Estimates from a network trained on simulations.

## amorphous Sb15Si4Te81
ML-r²SCAN+D3 results
remark: a learned potential made the glass
energy of formation per atom: 0.1 eV atom⁻¹

## amorphous 83SiO2–11.7Y2O3–5.3Al2O3 (mol%)
ML-r2SCAN results
remark: a learned potential made the glass
energy of formation per atom: -3.1 eV atom⁻¹

## amorphous As43Ga11Si46
ML-r²SCAN+D3 results
remark: a learned potential made the glass
energy of formation per atom: -0.3 eV atom⁻¹

## amorphous Si0.87Ti0.07Ta0.06O1.259N0.514
ML-r2SCAN results
remark: a learned potential made the glass
energy of formation per atom: -2.3 eV atom⁻¹

## amorphous As66Y34 oxynitride with 22% N
ML-r2SCAN results
remark: a learned potential made the glass
energy of formation per atom: -2.2 eV atom⁻¹

## amorphous Ga46Sb15Ge39
ML-r²SCAN+D3 results
remark: a learned potential made the glass
energy of formation per atom: -0.2 eV atom⁻¹

## amorphous Si97Mg3 oxide
ML-r2SCAN results
remark: a learned potential made the glass
energy of formation per atom: -2.9 eV atom⁻¹

## amorphous 52.7Ta2O5–47.3MgO (mol%)
ML-r2SCAN results
remark: a learned potential made the glass
energy of formation per atom: -2.9 eV atom⁻¹